{"formula": "triclinic Sc17Mo3ReO35F", "sg": "No. 1", "xc": "ML-hybrid DFT (HSE06)", "predicted bandgap [eV]": 1.60}
{"formula": "cubic ordered CuAs0.125P0.875", "sg": "No. 216", "xc": "ML-hybrid DFT (HSE06)", "predicted bandgap [eV]": 0.00}
{"formula": "tetragonal Ba2Sc2Ge2S", "sg": "No. 139", "xc": "ML-hybrid DFT (HSE06)", "predicted bandgap [eV]": 0.00}
{"formula": "monoclinic Sc6InP2S3", "sg": "No. 12", "xc": "ML-hybrid DFT (HSE06)", "predicted bandgap [eV]": 0.00}
{"formula": "monoclinic Ca16La8Ta7SbO48", "sg": "No. 7", "xc": "ML-hybrid DFT (HSE06)", "predicted bandgap [eV]": 5.50}
{"formula": "LiCoIO4", "sg": "Imma", "xc": "ML-hybrid DFT (HSE06)", "predicted bandgap [eV]": 2.82}
{"formula": "tetragonal titanium niobium fluoride (TiNbF6)", "sg": "No. 139", "xc": "ML-hybrid DFT (HSE06)", "predicted bandgap [eV]": 1.57}
{"formula": "monoclinic hafnium tungsten oxide (HfW2O8)", "sg": "No. 13", "xc": "ML-hybrid DFT (HSE06)", "predicted bandgap [eV]": 4.77}
{"formula": "orthorhombic tin telluride (SnTe2)", "sg": "No. 62", "xc": "ML-hybrid DFT (HSE06)", "predicted bandgap [eV]": 0.00}
{"formula": "trigonal FrTaTeO6", "sg": "No. 149", "xc": "ML-hybrid DFT (HSE06)", "predicted bandgap [eV]": 3.81}
{"formula": "CaSr5As4", "sg": "C2/m", "xc": "ML-hybrid DFT (HSE06)", "predicted bandgap [eV]": 0.65}
{"formula": "orthorhombic Y4GeTe3", "sg": "No. 65", "xc": "ML-hybrid DFT (HSE06)", "predicted bandgap [eV]": 0.00}